Surrogate-model predictions

| crystal | method | remark | work of separation [J/m²] |
|---|---|---|---|
| TiB(101) (Pnma)/KYS$_{2}$(10-14) (R-3m) | surrogate r²SCAN+rVV10 | this method failed a lab check: work of separation | 1.38 |
| Pd(001) bonded to Ru-terminated RuSi(111) (caesium chloride structure) | surrogate r²SCAN+rVV10 | this method has passed no lab check, and failed one on pairs that react | 3.62 |
| Nb(110) (Im-3m)/Pd$_{4}$Se(100) (P-42$_{1}$c) | surrogate r²SCAN+rVV10 | - | 4.71 |
| NdB$_{3}$O$_{6}$(10-1) (C2/c)/SnF$_{4}$(001) (I4/mmm) | surrogate r²SCAN+rVV10 | - | 0.41 |